formula & space group & functional & result \\
\hline
RaCo2F9 & P1 & ML-HSE06 hybrid DFT & clamped-ion dielectric permittivity ε(∞) 2.80 \\
CeYCuBiS5 & Pnma, No. 62 & ML-r2SCAN meta-GGA & ε∞ (r2SCAN) 8.6 \\
InRhO3 & R-3, No. 148 & ML-r2SCAN meta-GGA & clamped-ion dielectric permittivity ε(∞) 7.03 \\
Li6SrMg4Si2Te2Se2 & R-3m & ML-r2SCAN meta-GGA & ε∞ (r2SCAN) 6.96 \\
La3NiInS7 & P63 & ML-r2SCAN meta-GGA & ε∞ (r2SCAN) 6.69 \\
BaCa2Sb2 & P-3m1 & ML-r²SCAN and r²SCAN+rVV10 & clamped-ion dielectric permittivity ε(∞) 6.99 \\
Mg12Ta4Al3FeO28 & Cmmm, No. 65 & ML-HSE06 hybrid DFT & clamped-ion dielectric permittivity ε(∞) 3.48 \\
NaCu3F7 & C2/c, No. 15 & ML-HSE06 hybrid DFT & clamped-ion dielectric permittivity ε(∞) 2.35 \\
SrCoAs2O7 & P21/c, No. 14 & ML-r²SCAN+U and HSE06 & clamped-ion dielectric permittivity ε(∞) 3.03 \\
MnGe3S4 & Pm, No. 6 & ML-HSE06 hybrid DFT & clamped-ion dielectric permittivity ε(∞) 10.0 \\
columbite-type ZnV2O6 & - & ML-HSE06, on the structure from r²SCAN+U & clamped-ion dielectric permittivity ε(∞) 5.81 \\
Zn5In3Ag2Br15 & Pmm2 & ML-HSE06 hybrid DFT & clamped-ion dielectric permittivity ε(∞) 3.89 \\
HgS & P3121, No. 152 & ML-HSEsol & clamped-ion dielectric permittivity ε(∞) 7.05 \\
RbLaW2O8 & Cm, No. 8 & ML-r2SCAN meta-GGA & clamped-ion dielectric permittivity ε(∞) 3.89 \\
Cu2WS4 & C2/m, No. 12 & ML-HSE06 hybrid DFT & clamped-ion dielectric permittivity ε(∞) 7.96 \\
Na4MgGe2Se6 & C2, No. 5 & ML-r2SCAN meta-GGA & ε∞ (r2SCAN) 5.13 \\
RbBiTe2 & R-3m, No. 166 & ML-r²SCAN and r²SCAN+rVV10 & clamped-ion dielectric permittivity ε(∞) 10.1 \\
Pr17Dy6LuO36 & P1 & ML-r2SCAN meta-GGA & clamped-ion dielectric permittivity ε(∞) 3.93 \\
Cd2Si2AsP3 & C2, No. 5 & ML-r2SCAN meta-GGA & clamped-ion dielectric permittivity ε(∞) 9.9 \\
TlErO2 & R-3m, No. 166 & ML-HSE06 hybrid DFT & clamped-ion dielectric permittivity ε(∞) 5.63 \\
NiBaY4O8 & Pmc21 & ML-PBE0 & clamped-ion dielectric permittivity ε(∞) 3.94 \\
CaBi3Ge3Sb5O24 & P3 & ML-r2SCAN meta-GGA & clamped-ion dielectric permittivity ε(∞) 4.34 \\
LaYV2O6 & Pmc21, No. 26 & ML-HSE06 hybrid DFT & clamped-ion dielectric permittivity ε(∞) 5.05 \\
RaSr3Hf4O12 & P4/mmm & ML-r²SCANh & clamped-ion dielectric permittivity ε(∞) 3.99 \\